single-layer ZrS3 contacted by Cu(111) by ML-r2SCAN+rVV10 => unrelaxed work of separation 1.50 J/m²
Mg6CuNiPt4 (1 1 0) (P4/mmm, #123) by ML-DFT (r2SCAN) => adsorption energy of S by r2SCAN -2.18 eV
FrK4Cl5 (Immm, #71) by ML-r2SCAN and r2SCAN+rVV10 => electronic permittivity 2.34
MgP4Te (Pc, #7) by ML-r2SCAN+rVV10 (remark: without LO-TO splitting) => highest zone-center phonon frequency 482 cm-1
Rb3BaMg6GaCu6S16 (Pmn21, #31) by ML-HSE06 with spin-orbit coupling where it matters, averaged at 300 K, over all directions => mean hole mass in HSE06 2.24 mₑ
Ag2CuO4 (Pc, #7) by ML-r2SCAN+U => shear modulus 37.3 GPa
single-layer ZrS3 contacted by RuAl(110) by ML-r2SCAN+rVV10 with HSE06 band edges (remark: this method failed a lab check) => electron barrier 0.21 eV
amorphous Hf50Y33Zr17 oxynitride with 46% N by ML-DFT (r2SCAN) (remark: a learned potential made the glass) => static dielectric constant 23.7